ML-r2SCAN gives V3La in Pm-3m, #221 an average interband dielectric loss factor ε″ over the 800–2500 nm band of 44.9. ML-r2SCAN predicts that IrY2Ge in P2_1/m, #11 has an average interband dielectric loss factor ε″ over the 800–2500 nm band of 32.7. ML-r2SCAN predicts that Ga3Zn2Ca3 in Cmcm, #63 has an average interband dielectric loss factor ε″ over the 800–2500 nm band of 30.8. ML-r2SCAN gives SnAgSc in F-43m, #216 an average interband dielectric loss factor ε″ over the 800–2500 nm band of 12.9. ML-r²SCAN+rVV10 predicts that La8As3PS4 in R-3m has an average interband dielectric loss factor ε″ over the 800–2500 nm band of 0.4. ML-r2SCAN gives SnCu2Ca5 in I4/mcm, #140 an average interband dielectric loss factor ε″ over the 800–2500 nm band of 30.1. ML-r2SCAN predicts that Nb7RaO9 in P4/mmm, #123 has an average interband dielectric loss factor ε″ over the 800–2500 nm band of 15.8. ML-r2SCAN gives Pd5Pt2Ga3 in C2/m an average interband dielectric loss factor ε″ over the 800–2500 nm band of 45.5. ML-r2SCAN predicts that Ni2Sc2Si2C in C2/m, #12 has an average interband dielectric loss factor ε″ over the 800–2500 nm band of 28.9. ML-r2SCAN predicts that AuRh2Cu3 in P4/mmm, #123 has an average interband dielectric loss factor ε″ over the 800–2500 nm band of 54.6. ML-r2SCAN predicts that DyNi2B2N in I4/mmm has an average interband dielectric loss factor ε″ over the 800–2500 nm band of 16.1. ML-r2SCAN predicts that Mo3Co in P4/mmm, #123 has an average interband dielectric loss factor ε″ over the 800–2500 nm band of 60.1.